# Learned estimates of DFT results (not calculations)

SrGe4S9 (space group P321), Sr migration by the interstitial mechanism, charge: 2, path: the easiest; ML-HSE06 on a learned potential's paths; migration barrier E<sub>m</sub> 0.97 eV
Cu<sub>13</sub>Mn<sub>3</sub> (space group Im-3m); ML-r2SCAN; estimated band gap E<sub>g</sub> 0.00 eV